formula & space group & case & theory & formation energy before relaxation [eV] \\
\hline
SrPdCl4 & I4/mcm & neutral Sr vacancy, Sr-rich & ML-DFT-r2SCAN & 9.9 \\
Ag₂NiO₂Se₂Sr₂ & I4/mmm, No. 139 & neutral missing O atom (v_O), μ_O at the O-rich limit & ML-DFT-r2SCAN & 4.19 \\
Al₃Te₄V & P4̄3m, No. 215 & neutral missing Te atom (Va_Te), μ_Te at the Te-rich limit & ML-r²SCAN+rVV10 & 3.95 \\
NiOSc₄ & C2/c, No. 15 & neutral missing Ni atom (v_Ni), μ_Ni at the Ni-rich limit & ML-DFT-r2SCAN & 2.18 \\
dicalcium ruthenate (Ca₂RuO₄) & Pbca, No. 61 & neutral missing Ru atom (v_Ru), μ_Ru at the Ru-rich limit & ML-DFT-r2SCAN & 6.1 \\
BaZnSi2O6 & C2/c & neutral Zn vacancy, Zn-rich & ML-DFT-r2SCAN & 8.0 \\
CsNiNpIr3 & Cmcm & neutral Ni vacancy, Ni-rich & ML-r²SCAN+rVV10 & 1.60 \\
bismuth thiophosphate (BiPS₄) & I4̄, No. 82 & neutral missing P atom (v_P), μ_P at the P-rich limit & ML-DFT-r2SCAN & 6.7 \\
MnRh₂W & P4/mmm, No. 123 & neutral missing Mn atom (v_Mn), μ_Mn at the Mn-rich limit & ML-DFT-r2SCAN & 2.47 \\
Ta₂Te₅ & C2/m, No. 12 & neutral missing Te atom (v_Te), μ_Te at the Te-rich limit & ML-r²SCAN+rVV10 & 2.31 \\
AlBaO₄Sm & P2₁2₁2₁, No. 19 & neutral missing Sm atom (v_Sm), μ_Sm at the Sm-rich limit & ML-DFT-r2SCAN & 15.6 \\
CdCu₂SiTe₄ & Pmn2₁, No. 31 & neutral missing Cu atom (v_Cu), μ_Cu at the Cu-rich limit & ML-DFT-r2SCAN & 0.426 \\
TiS2 & Fd-3m & neutral Ti vacancy, Ti-rich & ML-DFT-r2SCAN & 8.4 \\
titanium ditelluride (TiTe₂) & P3̄m1, No. 164 & neutral missing Te atom (v_Te), μ_Te at the Te-rich limit & ML-r²SCAN+rVV10 & 2.53 \\
Co₄Ni₉PtSnZr & P4̄m2, No. 115 & neutral missing Sn atom (v_Sn), μ_Sn at the Sn-rich limit & ML-DFT-r2SCAN & 2.62 \\
Cu₅Ni₆W & Cmmm, No. 65 & neutral missing W atom (v_W), μ_W at the W-rich limit & ML-DFT-r2SCAN & 2.01 \\
Ni₃P₈Zn & P2₁, No. 4 & neutral missing Zn atom (v_Zn), μ_Zn at the Zn-rich limit & ML-DFT-r2SCAN & 2.39 \\
Fe₆P₂Si & P6̄, No. 174 & neutral missing P atom (v_P), μ_P at the P-rich limit & ML-DFT-r2SCAN & 2.62 \\
FeB-type zirconium monogermanide & - & neutral missing Zr atom (v_Zr), μ_Zr at the Zr-rich limit & ML-DFT-r2SCAN & 3.52 \\
Be₅Cu₄HfLi₆S₂₀Sn₄ & I4̄, No. 82 & neutral missing Be atom (v_Be), μ_Be at the Be-rich limit & ML-DFT-r2SCAN & 3.85 \\
In₄Pt₆Sc₆Sn₃ & P1̄, No. 2 & neutral missing Sc atom (v_Sc), μ_Sc at the Sc-rich limit & ML-DFT-r2SCAN & 3.66 \\
Au₂BiNa₄P & Amm2, No. 38 & neutral missing Au atom (v_Au), μ_Au at the Au-rich limit & ML-DFT-r2SCAN & 1.52 \\
O₅SrTc₂ & C2, No. 5 & neutral missing O atom (v_O), μ_O at the O-rich limit & ML-DFT-r2SCAN & 4.52 \\
FeO₅V & C2/c, No. 15 & neutral missing O atom (Va_O), μ_O at the O-rich limit & ML-DFT-r2SCAN & 2.03 \\